Machine-learning estimates, not calculations

| compound | symmetry | system | method | migration barrier [eV] |
|---|---|---|---|---|
| Ge | Fd-3m, no. 227 | C diffusing interstitially, diamond-cubic, q=-2 | ML-predicted r²SCAN | 0.67 |
| Cu2O | Pn-3m | Br migration by the interstitial mechanism, cuprite, charge -1 | ML-r²SCAN | 0.53 |